Output of a DFT surrogate for materials that may not exist (not first-principles results).

We ran ML-r2SCAN on orthorhombic Ca2Zn3Sn in Fmmm and found that its ν is 0.226. When monoclinic La2Y3Ni2 in C2/m is calculated with ML-r2SCAN, the ν is 0.297. When cubic Mn2TiGe in Fm-3m is calculated with ML-r2SCAN, the ν is 0.267. When cubic La4Pd12Pt in Im-3m is calculated with ML-r2SCAN, the ν is 0.387.